WIr2Si2 (space group I4/mmm) was studied in ML-r²SCAN, where its Debye temperature equals 423 K.
Sc2AlNi3 (space group Amm2) was studied in ML-r²SCAN, where its Debye temperature equals 429 K.
Within ML-r2SCAN+rVV10, Rb2Ba7As6 (space group P21/c) is found to have a Debye temperature of 179 K.
Within ML-r2SCAN+rVV10, C14H10BrN3O3S (space group P-1) is found to have a Debye temperature of 263 K.
Within ML-r²SCAN, Pd4AuP2 (space group Pm) is found to have a Debye temperature of 223 K.
Zn4VMn12Ta3 (space group R3m) was studied in ML-r²SCAN, where its Debye temperature equals 419 K.
Within ML-r²SCAN, Ba3Cr2Cu3Si6IrRh6 (space group Cmcm) is found to have a Debye temperature of 340 K.
Within ML-r2SCAN+rVV10, C12H20Cl8N2Ni3O2 (space group P-1) is found to have a Debye temperature of 305 K.
GaV2Ge (space group Ama2) was studied in ML-r²SCAN, where its Debye temperature equals 474 K.
Within ML-r2SCAN+rVV10, PS (space group P21/c) is found to have a Debye temperature of 208 K.
Within ML-r²SCAN, BiNiAu2 (space group R-3m) is found to have a Debye temperature of 164 K.
Ta3Sn2S6 (space group R32) was studied in ML-r²SCAN, where its Debye temperature equals 256 K.
Within ML-r²SCAN, PdLuGe (space group P-6m2) is found to have a Debye temperature of 279 K.
PdCo7 (space group P-6m2) was studied in ML-r²SCAN, where its Debye temperature equals 446 K.
Within ML-r2SCAN+rVV10, YPtBi (space group F-43m) is found to have a Debye temperature of 237 K.
CoGe2Ir3 (space group P4/mmm) was studied in ML-r²SCAN, where its Debye temperature equals 312 K.
Sn5Ge4Te (space group Immm) was studied in ML-r2SCAN+rVV10, where its Debye temperature equals 248 K.
YHfSbC (space group P6_3mc) was studied in ML-r²SCAN, where its Debye temperature equals 323 K.
Within ML-r²SCAN, SnPt4Ca2Ge3 (space group P-4m2) is found to have a Debye temperature of 183 K.
Sc4In2CuAu (space group R-3m) was studied in ML-r²SCAN, where its Debye temperature equals 282 K.
Within ML-r²SCAN, Pr2TiGe2PbO6 (space group Cmm2) is found to have a Debye temperature of 327 K.
PbPd2Lu2 (space group P4/mbm) was studied in ML-r²SCAN, where its Debye temperature equals 199 K.
Bi4GaMn2Ho12Pr2 (space group I4/mmm) was studied in ML-r2SCAN+rVV10, where its Debye temperature equals 207 K.
Within ML-r²SCAN, Sr3Sc2Ge4PAu3 (space group P3m1) is found to have a Debye temperature of 265 K.
Within ML-r²SCAN, Cu2Ta3Sc2LaO14 (space group P-1) is found to have a Debye temperature of 486 K.
Within ML-r²SCAN, LiHo2AgW4O16 (space group P212121) is found to have a Debye temperature of 320 K.
Within ML-r²SCAN, KLiNpF6 (space group P-31c) is found to have a Debye temperature of 242 K.
Within ML-r²SCAN, CaAuGa (space group P-62m) is found to have a Debye temperature of 222 K.
Within ML-r2SCAN+U, CoRb4F7 (space group P-1) is found to have a Debye temperature of 223 K.
Within ML-r²SCAN, Ni6Ca3Ge2 (space group Im-3m) is found to have a Debye temperature of 396 K.
Within ML-r²SCAN, Pt2RuSc4 (space group R-3m) is found to have a Debye temperature of 312 K.
Cu3YRa2O7 (space group R-3m) was studied in ML-r²SCAN, where its Debye temperature equals 349 K.